Estimated by a model fitted to DFT

4H-SiC, nearest-neighbor pair of B substituting for C and substitutional As on the C sublattice; ML-HSE06 (remark: shallow levels aren't counted); thermodynamic charge transition level (+1/0) from the valence band 0.44 eV
β-Si3N4, 1NN complex of O at an interstitial site with an interstitial N atom; surrogate HSE06 (remark: shallow levels aren't counted); transition level for -3/-5 relative to the VBM 4.72 eV
m-HfO2, Nb substituting for Hf paired with P substituting for Hf; ML-HSE06 (remark: shallow levels aren't counted); E(-2/-4) − E_VBM 5.2 eV
wurtzite GaN, nearest-neighbour configuration of Sr on the Ga sublattice and one As atom in place of a host N atom; estimated HSE06 (remark: shallow levels aren't counted); energy of the +4/+3 transition above the valence band top 0.24 eV
β-Ga2O3 (space group C2/m), complex of an Y_Ga substitution and an extra, interstitial Mn atom; ML-predicted HSE06 (remark: shallow levels aren't counted); transition level above valence band (+1/0) 3.53 eV
monoclinic ZrO2, nearest-neighbor pair of a H_i interstitial and an indium atom occupying a zirconium site; surrogate HSE06 (remark: shallow levels aren't counted); thermodynamic charge transition level (0/-2) from the valence band 4.27 eV
diamond cubic Si (space group Fd-3m), 1NN complex of the Bi_Si substitutional defect with Pd on the Si sublattice; ML-estimated HSE06 (remark: shallow levels aren't counted); 0/-1 ionization level above the VBM 0.88 eV
α-Al2O3, one Se atom in place of a host O atom in the first coordination shell of the Lu_Al substitutional defect; ML-predicted HSE06 (remark: shallow levels aren't counted); thermodynamic charge transition level (+3/+2) from the valence band 0.57 eV